At the ML-r²SCAN, quasi-harmonic to first order level, ordered Ba0.5Sr0.5In0.5Ga0.5 (Amm2) shows a direction-averaged linear expansion coefficient αL(300 K) computed with the r2SCAN functional of 18 10⁻⁶/K.
According to ML-r²SCAN, quasi-harmonic to first order, GaMnSc (P-62m) has a direction-averaged linear expansion coefficient αL(300 K) computed with the r2SCAN functional of 13 10⁻⁶/K.